| Crystal | Symmetry | Method | Electron-phonon resistivity at 300 K [μΩ·cm] |
|---|---|---|---|
| rhombohedral N3Pt2Sc5 | R-3m | ML-r²SCAN | 34 |
| cubic B6Ni21Zr2 | Fm-3m | ML-r²SCAN | 26 |
| MoPtAl | P63/mmc | ML-GGA-PBEsol | 27 |
| cubic Ge4La3Rh4 | I-43m | ML-r²SCAN | 141 |
| Be3FeSi2B6W3 | Pmc21 | ML-r²SCAN | 28 |
| orthorhombic HfPdTe2 | Pmna | ML-r²SCAN | 96 |
| trigonal As2CNZr4 | P-3m1 | ML-r²SCAN | 35 |
| Cs2Eu3Si15 | P63/mmc | ML-GGA-PBEsol | 54 |